# ML estimates for materials that may not exist

With ML-r²SCAN, we obtain for Ba3ScRhO6 (R-3c) (at 300 K) a κL of 6.3 W/m-K.
With ML-r²SCAN, we obtain for Ba3Lu2Be3In2O12 (I4/mcm, #140) (temp. 300 K) a κL of 2.69 W/m-K.